Machine-learning estimates, not calculations

| formula | space group | system | functional | remark | result |
|---|---|---|---|---|---|
| rhombohedral LaAlO$_{3}$ | - | Fe$_\text{Al}$–V$_\text{La}$ | surrogate HSE06 hybrid DFT | shallow levels aren't counted | (2-/3-) defect level above the top of the valence band 1.46 eV |
| hexagonal GaN | - | Ge$_\text{Ga}$–Mn$_\text{i}$ | surrogate HSE06 hybrid DFT | - | binding energy E$_{b}$ (Ge$_\text{Ga}^{•}$ + Mn$_\text{i}^{•••}$ ⇌ (Ge$_\text{Ga}$-Mn$_\text{i}$)$^{••••}$, positive = bound) -1.64 eV |
| diamond (C) | - | Sn$_\text{C}$–K$_\text{i}$ | surrogate HSE06 hybrid DFT | shallow levels aren't counted | (+/-) defect level below the bottom of the conduction band 0.18 eV |
| rutile GeO$_{2}$ | P4$_{2}$/mnm, tetragonal | Ca$_\text{Ge}$–Ti$_\text{Ge}$ | ML-predicted HSE06 hybrid DFT | shallow levels aren't counted | (2+/+) defect level above the top of the valence band 0.01 eV |
| monoclinic HfO$_{2}$ | - | Lu$_\text{Hf}$–Hf$_\text{i}$ | ML-estimated HSE06 hybrid DFT | - | binding energy E$_{b}$ (Lu$_\text{Hf}$′ + Hf$_\text{i}^{••}$ ⇌ (Lu$_\text{Hf}$-Hf$_\text{i}$)$^{•}$, positive = bound) 0.79 eV |
| CuAu-I ordered InGaAs$_{2}$ | - | Hf$_\text{In}$–Mo$_\text{Ga}$, alloy in an ordered configuration | estimated HSE06 hybrid DFT | - | binding energy E$_{b}$ (E$_{F}$ at midgap, positive = bound) -0.13 eV |
| bixbyite In$_{2}$O$_{3}$ | Ia-3, cubic | V$_\text{In}$–Na$_\text{i}$ | ML-HSE06 hybrid DFT | shallow levels aren't counted | (+/2-) defect level above the top of the valence band 1.54 eV |
| wurtzite AlN | - | Zn$_\text{Al}$–C$_\text{i}$ | estimated HSE06 hybrid DFT | - | binding energy E$_{b}$ (Zn$_\text{Al}$′ + C$_\text{i}$′ ⇌ (Zn$_\text{Al}$-C$_\text{i}$)′′, positive = bound) -0.14 eV |